# Properties predicted by machine learning (not calculations)

ML-DFT-HSE06 run on CaSiO3 (P21/c), C on O's site (remark: further charges may be stable) finished: acceptor ionization energy (-/0) = 3.9 eV
ML-r2SCAN with HSE06 band edges run on Na2GeSiS4 (I-42m), N on Si's site (remark: further charges may be stable) finished: acceptor ionization energy (-/0) = 1.2 eV
ML-r2SCAN with HSE06 band edges run on Si2(CN2)N2 (Aea2), B(Si) (remark: further charges may be stable) finished: acceptor ionization energy (-/0) = 1.6 eV
ML-DFT-HSE06 run on Fr2TiS3 (Cmcm), V(Ti) (remark: further charges may be stable) finished: acceptor ionization energy (-/0) = 1.5 eV
ML-DFT-HSE06 run on KNa2BO3 (Pmmn), Ga(O) (remark: further charges may be stable) finished: acceptor ionization energy (-/0) = 3.7 eV
ML-r2SCAN with HSE06 band edges run on LaZnAsO (P4/nmm), Ni(Zn) (remark: further charges may be stable) finished: acceptor ionization energy (-/0) = 0.5 eV
ML-r2SCAN with HSE06 band edges run on NH4VBr3 (P63), C(N) (remark: further charges may be stable) finished: acceptor ionization energy (-/0) = 2.1 eV
ML-r2SCAN with HSE06 band edges run on Ag2HgSiTe4 (P-1), Se(Te) (remark: further charges may be stable) finished: acceptor ionization energy (-/0) = 1.2 eV
ML-DFT-HSE06 run on Ba3CaZn2W2O12 (R3m), H(i) (remark: further charges may be stable) finished: acceptor ionization energy (-/0) = 4.2 eV
ML-r2SCAN+rVV10 with HSE06 band edges run on MgHgS2 (I-42d), Cu on Hg's site (remark: further charges may be stable) finished: acceptor ionization energy (-/0) = 1.3 eV
ML-r2SCAN with HSE06 band edges run on lutetium tantalate (LuTaO4) (P2/c), C(O) (remark: further charges may be stable) finished: acceptor ionization energy (-/0) = 3.0 eV
ML-r2SCAN with HSE06 band edges run on CdGeAsP (Cc), W(Ge) (remark: further charges may be stable) finished: acceptor ionization energy (-/0) = 0.9 eV
ML-DFT-HSE06 run on tetragonal platinum(II) sulfide, Tm(Pt) (remark: further charges may be stable; 4f levels left out) finished: acceptor ionization energy (-/0) = 1.6 eV
ML-r2SCAN+rVV10 with HSE06 band edges run on Ge2TeS2O (P1), F(S) (remark: further charges may be stable) finished: acceptor ionization energy (-/0) = 1.3 eV
ML-DFT-HSE06 run on BiSiTe3 (R-3), Fe(Te) (remark: further charges may be stable) finished: acceptor ionization energy (-/0) = 0.4 eV